Machine-learning estimates, not calculations

When a Co–Sn defect pair (Co_i–Sn_Ca) in fluorite CaF2 is calculated with ML-estimated HSE06, the pairing energy (energy cost of separating the pair) for Sn_Ca⁰ + Co_i⁰ ⇌ (Sn_Ca–Co_i)⁰ is 0.88 eV.

We ran surrogate HSE06 on a C–Be defect pair (C_i–Be_Ga) in GaAs and found that its pairing energy (energy cost of separating the pair) for Be_Ga⁻ + C_i⁺ ⇌ (Be_Ga–C_i)⁰ is 0.96 eV.